Learned estimates of DFT results for real and hypothetical materials (not simulated directly):

cubic AcH$_{2}$(110) on a tetragonal AlInAs$_{2}$(001) [zincblende (100)] substrate; ML-r²SCAN+rVV10 (remark: this method failed a lab check); work of separation: 1.56 J/m²
Mn2CuTeO6 [P1]; ML-r²SCAN+U+rVV10; formation energy: -1.51 eV/atom
orthorhombic Hf$_{2}$B$_{2}$O$_{7}$ [Pnma], K$_{i}$; an ML model of the study of a defect (r²SCAN, against HSE06's band edges, with one trapped carrier's self-interaction removed) (remark: further charges may be stable); defect's formation energy in mid-gap, under the growth that favours it: 6.07 eV
Fm-3m BaO(100) on P42/nmc HfO2(001), fit 2; ML-r²SCAN+rVV10 with HSE06 band edges; valence offset (film less substrate): 3.78 eV